Formula, Space group, Case, Theory, Remark, VBM depth below vacuum [eV]
(112̄5) SrSc₂TiS₆ surface, "P3̄1m, #162", -, ML-DFT (r2SCAN), -, 5.97
(100) LiAlSiS₄ surface, "P4̄2c, #112", -, ML-r2SCAN+rVV10, -, 6.53
Lu3AlN4, Pmn21, (210) surface, ML-r2SCAN+rVV10, -, 3.64
YSbSe4, P-3m1, (01-11) surface, ML-r2SCAN+rVV10, -, 5.67
(0001) Bi₆WO₁₂ surface, "R3̄, #148", -, ML-DFT (r2SCAN), -, 5.67
DyAgF4, Pnma, (001) surface, ML-DFT (r2SCAN), 4f levels left out, 6.25
(111̄) Er₃ScS₆ surface, "P2₁/m, #11", -, ML-r2SCAN+rVV10, 4f levels left out, 6.28
(010) Pb₂YbBr₂F₅ surface, "C2/m, #12", -, ML-r2SCAN+rVV10, -, 7.05
Al3In3Sn2Te6, P-1, (011) surface, ML-DFT (r2SCAN), -, 4.78
(101) Ca₄OF₆ surface, "P4₂/nmc, #137", -, ML-DFT (r2SCAN), -, 5.87
(0001) InSiS₃ surface, "P3̄1m, #162", -, ML-DFT (r2SCAN), -, 6.55
Ca4As2O7, P-3m1, (0001) surface, ML-r2SCAN+rVV10, -, 5.27
Ni2CoO3, Cmce, (021) surface, ML-r2SCAN+rVV10, -, 4.21
(101̄0) ordered NaYMg₀.₁₂₅Hg₀.₈₇₅Te₃ surface, "P6₃mc, #186", -, ML-r2SCAN+rVV10, -, 4.93
(001) Cs₂Np₂Cr₂Se₁₃ surface, "P2/m, #10", -, ML-DFT (r2SCAN), -, 3.36
Mg4UON4, I4/m, (310) surface, ML-DFT (r2SCAN), -, 3.87
(011) NiC₈H₁₂S₄ surface, "P1̄, #2", -, ML-r2SCAN+rVV10, -, 4.52
(010) Sr₂Cl₂S surface, "Cc, #9", -, ML-r2SCAN+rVV10, -, 5.31
(150) K₃Ba₂Ca₂Bi₃F₂₀ surface, "Cmmm, #65", -, ML-DFT (r2SCAN), -, 6.86
(001) GaSi₃C₃N surface, "Amm2, #38", -, ML-DFT (r2SCAN), -, 4.56
BaSiO3, Pnma, (101) surface, ML-DFT (r2SCAN), -, 4.81
(121) LaMnInO₅ surface, "Pbam, #55", -, ML-DFT (r2SCAN), -, 5.61
(100) GeSn₂O₄ surface, "P4₂/mbc, #135", -, ML-DFT (r2SCAN), -, 4.99
(221) RbGa₃Te₄ surface, "Cmmm, #65", -, ML-r2SCAN+rVV10, -, 4.74
SiPN3, P21, (20-1) surface, ML-DFT (r2SCAN), -, 7.18
(101̄0) LiPF₆·3H₂O surface, "P6₃mc, #186", -, ML-r2SCAN+rVV10, -, 8.20
Hg3(BO3)2, Pnnm, (101) surface, ML-DFT (r2SCAN), -, 6.59
CsInSb2Te5, Pnma, (001) surface, ML-r2SCAN+rVV10, -, 4.95
(201) Rb₂AcSbTe₄ surface, "P2/m, #10", -, ML-r2SCAN+rVV10, -, 4.38
FrCa2Ta3O10, P4/mmm, (110) surface, ML-DFT (r2SCAN), -, 5.71
Co2GeS4, Pmn21, (010) surface, ML-r2SCAN+rVV10, -, 5.69
(102) AgBe₂GaSe₄ surface, "I4̄2m, #121", -, ML-DFT (r2SCAN), -, 5.85